Estimated by a model fitted to DFT

## hexagonal La₂O₃, O monovacancy complexed with a K interstitial defect (V_O–Kᵢ)
ML-HSE06 results
remark: shallow levels aren't counted
(-/+) charge transition level above the VBM: 4.78 eV

## monoclinic HfO₂ [P2₁/c], Si dopant on an O site complexed with an Y dopant on a Hf site (SiO–YHf)
estimated HSE06 results
remark: shallow levels aren't counted
(2-/-) charge transition level above the VBM: 3.66 eV